The (111) surface of TaV10Si3 [Fm-3m] was studied in ML-r2SCAN, where its E<sub>ads</sub> of CO (r2SCAN) equals -3.39 eV.

A Ca-on-Pd antisite (Ca<sub>Pd</sub>) in CaLi<sub>2</sub>PdSe<sub>4</sub> [I222] was studied in ML-r2SCAN+rVV10 with HSE06 band edges (remark: further charges may be stable), where its E(0/−) - E<sub>VBM</sub> equals 0.55 eV.

MgAl<sub>6</sub>O<sub>10</sub>(101) [Cm] was studied in ML-r2SCAN, where its ionization energy equals 6.65 eV.

P21/m MoTe2(001) on I4/mcm BaTe2(112) was studied in ML-r2SCAN+rVV10 with HSE06 band edges (remark: this method failed a lab check), where its Φ<sub>Bn</sub> equals 1.17 eV.